Estimated by a model fitted to DFT

Bi(0001) on Ti-ended Ti5Si3(0001) (Mn5Si3 structure)
functional: ML-estimated r²SCAN+rVV10
remark: this method has passed no lab check, and failed one on pairs that react
work of separation (WoS): 2 J m⁻²

tetragonal FePt(101)/cubic HfO₂(111) interface
functional: ML-estimated r²SCAN+rVV10
remark: this method failed a lab check: work of separation
work of interfacial separation: 1.02 J m⁻²